A fitted model's guesses

Compound	Symmetry	System	Theory	Remark	Result
Be2Ge2SbP3	C2	(001) surface, from the bulk band edges	ML-r2SCAN	-	ionization potential (IP) 4.6 eV
ThLaSe	P4/nmm	(1 1 0)-oriented surface	ML-r2SCAN	-	specific surface energy 0.8 J/m2
Sr₂Au₉Pt₃	C222	-	ML-r2SCAN	-	plasma energy ħω_p 3.9 eV
β-Al1.5In0.5O3/β-Al0.5Ga1.5O3 on β-Al1.25In0.5Ga0.25O3(−201)	-	-	an ML model of a dielectric-dependent hybrid+SOC	this method failed a lab check	conduction band offset (second layer relative to the first layer) -0.7 eV
Au₄In₃Sb	Pmm2	-	ML-r2SCAN	-	bulk modulus 82 GPa
Ga2Al7	Immm	Al and Ga on each other's sites, charge: 0	ML-r2SCAN	-	ΔE for site exchange of a nearby atom pair 0.0 eV
GaAs	F-43m	S_As	ML-DD-RSH-CAM	further charges may be stable	trap level Et − Ev (+1/0) 1.5 eV
SiC₂N₄(100) [Pn-3m] contacted by Pt(110) [Fm-3m], coincidence cell 2	-	-	ML-r2SCAN+rVV10 with HSE06 band edges	this method failed a lab check	n-SBH 3.8 eV
Li₈PbO₆	R-3	Ge_O	ML-HSE06	further charges may be stable	trap level Et − Ev (+1/0) 2.8 eV
Cr3Ga3Si2	P1	(010) surface	ML-r2SCAN	-	E_ads(N) from r2SCAN -0.7 eV
amorphous Sn33Sb35Se32	-	-	ML-r2SCAN+rVV10	a learned potential made the glass	ΔE_form -0.1 eV atom⁻¹
a-Al-Mg-Ti-O (cation ratio Al:Mg:Ti = 50:40:10)	-	-	ML-r2SCAN	a learned potential made the glass	predicted band gap including tail states 3.4 eV